ML estimates for known or invented materials (not simulated directly).

Formula	Symmetry	Theory	Estimated band gap including spin-orbit coupling [eV]
K4BeZnBr8 (potassium beryllium zinc bromide)	I-42m, No. 121	ML-HSE	4.92